Machine-learning estimates, not calculations

- cubic SrO(100)/trigonal BaMg2P2(0001): ML-estimated r2SCAN+rVV10 W_sep 1.2 J/m^2
- cubic AlP(110)/tetragonal SrHBr(001): ML-estimated r2SCAN+rVV10 W_sep 0.2 J/m^2
- cubic Ir(111)/orthorhombic HfSi2(021): ML-estimated r2SCAN+rVV10 W_sep 4.82 J/m^2
- cubic LaRu2(110)/orthorhombic YFeO3(001): ML-estimated r2SCAN+rVV10 (remark: this method failed a lab check: work of separation) W_sep 2.63 J/m^2
- Cmce Ga(111) on Pm-3m MgAu(100): ML-estimated r2SCAN+rVV10 W_sep 1.82 J/m^2
- rhombohedral RbIO3(11-20)/rhombohedral NaRhO2(10-14): ML-estimated r2SCAN+rVV10 W_sep 0.99 J/m^2
- hexagonal ZrTe(10-11)/tetragonal Mo3B2(110): ML-estimated r2SCAN+rVV10 W_sep 3.33 J/m^2
- P21/m V2O5(001) on Pnma Ca2GeO4(101): ML-estimated r2SCAN+rVV10 W_sep 0.63 J/m^2
- Sc(0001) bonded to Y2Si2O7(110): ML-estimated r2SCAN+rVV10 (remark: this method failed a lab check: a work of adhesion's change between two substrates) W_sep 1.66 J/m^2
- rhombohedral KYS2(10-14)/rhombohedral AlF3(10-14): ML-estimated r2SCAN+rVV10 W_sep 0.72 J/m^2
- P-3m1 Ti2O(0001) on I-42m Cu2HgSiTe4(001): ML-estimated r2SCAN+rVV10 (remark: this method failed a lab check: work of separation) W_sep 2.65 J/m^2
- tetragonal Sn(110)/tetragonal ZrH2(101): ML-estimated r2SCAN+rVV10 W_sep 1.54 J/m^2